ML estimates for possibly hypothetical materials

With ML-HSE06, we obtain for orthorhombic ordered Ba0.5Ca0.5TiO3 (Pmc2_1) a high-frequency relative permittivity of 4.9. With ML-r2SCAN+U+rVV10 and HSE06, we obtain for trigonal F6 K1 Mg1 Mn1 (P-3) a high-frequency relative permittivity of 2.1. Calculations on cubic Ge3 La1 P7 Sr3 (P-43m) with ML-r2SCAN and r2SCAN+rVV10 yield a high-frequency relative permittivity of 10. Calculations on trigonal Cs2 F6 Hf1 (P-3m1) with ML-r2SCAN yield a high-frequency relative permittivity of 2.2. With ML-r2SCANh, we obtain for Li5NbO4 (P21/m) a high-frequency relative permittivity of 4.4. Calculations on Sr3CaCl6O (P-1) with ML-HSE06 yield a high-frequency relative permittivity of 2.9. Calculations on monoclinic Ag3 Ge2 Na1 O6 (C2/m) with ML-r2SCAN yield an electronic contribution to the dielectric constant from r2SCAN of 5.3. With ML-r2SCAN, we obtain for triclinic Cd2SiP2O6Cl2·5H2O (P-1) an electronic contribution to the dielectric constant from r2SCAN of 2.6. Calculations on La9Y2Sc3Al4O27 (P-3c1) with ML-HSE06 yield a high-frequency relative permittivity of 4.1. With ML-r2SCAN, we obtain for triclinic As2 Pb1 S1 Te3 (P1) a high-frequency relative permittivity of 19. With ML-HSE06, we obtain for CuMoO4·H2O (P-1) a high-frequency relative permittivity of 3.4. Calculations on AlC4N2H4Br3 (C2/m) with ML-HSE06 yield a high-frequency relative permittivity of 3.0. With ML-HSEsol, we obtain for orthorhombic ordered Mg0.5Cd0.5Se (Pna2_1) a high-frequency relative permittivity of 5.0. Calculations on CoB2Mo5WO22 (P21/c) with ML-HSE06 yield a high-frequency relative permittivity of 3.7. With ML-r2SCAN+U and PBEsol+U, we obtain for monoclinic Co3 Cu1 O8 (C2/m) a high-frequency relative permittivity of 14. Calculations on monoclinic Rb1 Se4 Sr1 V1 (P2_1/m) with ML-r2SCAN yield an electronic contribution to the dielectric constant from r2SCAN of 5.4. With ML-r2SCAN+U and HSE06, we obtain for Sr3Cr2MoO9 (P63/mmc) a high-frequency relative permittivity of 5.2. With ML-r2SCAN, we obtain for triclinic Ba2 Ga6 O18 Ra1 Th3 (P1) a high-frequency relative permittivity of 4.1. Calculations on orthorhombic ordered Ba0.75Ca0.25O (Pmn2_1) with ML-HSE06 yield a high-frequency relative permittivity of 3.3. Calculations on TiVSe2I2 (P21) with ML-HSE06 yield a high-frequency relative permittivity of 8. Calculations on cubic C1 Cu2 (Fm-3m) with ML-HSE06 yield a high-frequency relative permittivity of 9. With ML-r2SCAN+U and HSE06, we obtain for tetragonal La1 O4 Sc1 (I4_1/a) a high-frequency relative permittivity of 4.0. Calculations on orthorhombic Ca1 O2 Zn1 (Pna2_1) with ML-HSE06 yield a high-frequency relative permittivity of 3.2. With ML-r2SCAN+U and HSE06, we obtain for BaSrV2O6 (Cmc21) a high-frequency relative permittivity of 5.1.